Surrogate-model predictions

cubic ScAl3 (111)/α-Li2O (111); estimated r2SCAN+rVV10 (remark: this method failed a lab check: work of separation); work of separation: 0.74 J/m^2
cubic BaTe (100)/wurtzite CuI (11-20); estimated r2SCAN+rVV10; work of separation: 0.56 J/m^2
CsCl-type YAg (110)/t-HfO2 (101); estimated r2SCAN+rVV10 (remark: this method failed a lab check: work of separation); work of separation: 1.56 J/m^2
cubic V3Si (100)/tetragonal MoSi2 (001); estimated r2SCAN+rVV10; work of separation: 4.27 J/m^2
orthorhombic V6Si5 (011)/cubic AcH2 (111); estimated r2SCAN+rVV10; work of separation: 1.76 J/m^2
face-centered cubic Ac (100)/cubic NbC (100); estimated r2SCAN+rVV10; work of separation: 1.95 J/m^2
Li (110) in contact with YSi (111); estimated r2SCAN+rVV10 (remark: this method has passed no lab check, and failed one on pairs that react); work of separation: 1.37 J/m^2
Fd-3m LuRh2(111) on P-3m1 NiTe2(0001); estimated r2SCAN+rVV10; work of separation: 2.29 J/m^2